Approximate values from a learned model.

Q: What does ML-r2SCAN+rVV10 give for Ra2GdYO8 in Cmmm?
A: The magnetic moment per atom is 0.263 Bohr magnetons per atom.

Q: What does ML-DFT-r2SCAN give for Ca$_4$MnF$_{10}$ in I4/m, No. 87?
A: The magnetic moment per atom is 0.204 Bohr magnetons per atom.

Q: What does ML-DFT-r2SCAN give for LaB$_6$ in Pm$\bar{3}$m, No. 221?
A: The magnetic moment per atom is 0.000 Bohr magnetons per atom.

Q: What does ML-DFT-r2SCAN give for ZrNiIn2 in P4/nmm?
A: The magnetic moment per atom is 0.000 Bohr magnetons per atom.